formula	space group	case	theory	remark	(0/1−) defect level above the top of the valence band [eV]
Bi2MgSe4	R-3m	N on Se's site	ML-HSE06	further charges may be stable	0.00
Y4Sc2In3Cu3S12	Amm2, No. 38	In-on-S antisite	ML-r2SCAN with HSE06 band edges	further charges may be stable	1.10
stillwellite-type BaBPO5	-	K on the Ba site	ML-r2SCAN with HSE06 band edges	further charges may be stable	1.39
Y5ScN6	C2/m	Mg on Y's site	ML-HSE06	further charges may be stable	0.01
Sr2LaBiO6	I222	F on O's site	ML-DD-RSH-CAM	further charges may be stable	3.66
Ba2BiN2F	Pnma	N on F's site	ML-HSE06	further charges may be stable	0.85
Ag3AsSe4	Pmn21	Te on As's site	ML-HSE06	further charges may be stable	0.75
Rh2O3	P42/mmc, No. 131	Mn on the Rh site	ML-HSE06	further charges may be stable	1.10
NiMo2O7	Pbcn	Mo on Ni's site	ML-r2SCAN with HSE06 band edges	further charges may be stable	3.43
Zn2OCl3	R-3m	S on Cl's site	ML-HSE06	further charges may be stable	1.86
CaAl4S7	Pmn21	Li on Ca's site	ML-HSE06	further charges may be stable	0.85
AgZnGeTe3	P21/c, No. 14	Zn-site vacancy	ML-r2SCAN with HSE06 band edges	further charges may be stable	0.26
WN2	Fd-3m, No. 227	vanadium on the W site	ML-HSE06	further charges may be stable	0.46
CuBSeS	Cc, No. 9	N on the S site	ML-r2SCAN with HSE06 band edges	further charges may be stable	0.09
Mg2Si2AsP3	C2, No. 5	As-site vacancy	ML-DD-RSH-CAM	further charges may be stable	1.34
LiB13C2	Imma, No. 74	P on the C site	ML-r2SCAN with HSE06 band edges	further charges may be stable	1.64
SmOCl	P4/nmm, No. 129	native Sm interstitial	ML-r2SCAN with HSE06 band edges	further charges may be stable; 4f levels left out	5.48
GeSi2O6	C2/c	N on O's site	ML-r2SCAN with HSE06 band edges	further charges may be stable	3.52
C8H16N6S2	C2/c, No. 15	K on the S site	ML-r2SCAN with HSE06 band edges	further charges may be stable	3.28
LiBa2ReN4	P21/m, No. 11	Mo on the Re site	ML-HSE06	further charges may be stable	0.83
Cs2ReOCl5	I4mm, No. 107	Re-site vacancy	ML-r2SCAN with HSE06 band edges	further charges may be stable	1.45
V2O3(SeO4)2	C2/c	Si on V's site	ML-DD-RSH-CAM	further charges may be stable	4.36
ordered ZnTe0.75Se0.25	P-43m, No. 215	O on the Te site	ML-r2SCAN+rVV10 with HSE06 band edges	further charges may be stable	1.87
AgAlS2	Ibam, No. 72	Al-site vacancy	ML-HSE06	further charges may be stable	0.86
SeO2	I41md, No. 109	Al on the Se site	ML-HSE06	further charges may be stable	1.29
BaLu2Se2S2	I-42m, No. 121	S-site vacancy	ML-HSE06	further charges may be stable	2.74
B10F12	I41/a	Be on B's site	ML-r2SCAN with HSE06 band edges	further charges may be stable	2.63
BaLa2O4	Fd-3m, No. 227	vanadium on the La site	ML-r2SCAN with HSE06 band edges	further charges may be stable	4.12
Sc2GeSe4	Fd-3m, No. 227	Mg on the Sc site	ML-r2SCAN+rVV10 with HSE06 band edges	further charges may be stable	0.00
SrLa2O4	Fd-3m, No. 227	Sr-on-La antisite	ML-r2SCAN with HSE06 band edges	further charges may be stable	0.83
Mg2NF	I41/amd	S on F's site	ML-r2SCAN with HSE06 band edges	further charges may be stable	1.17
Sc2GaN3	C2/c, No. 15	Ga-on-N antisite	ML-HSE06	further charges may be stable	1.70